# Predictions of a model fitted to DFT for known or invented materials (not first-principles results)

ML-DFT (r2SCAN) predicts that BaSr2YCu (P4/mmm) has a reflectance at a wavelength of 633 nm of 57.1 %. ML-r²SCAN with HSE06 band edges predicts that SiGe(001) contacted by TaSi<sub>2</sub> (remark: this method failed a lab check) has a hole injection barrier of 0.34 eV.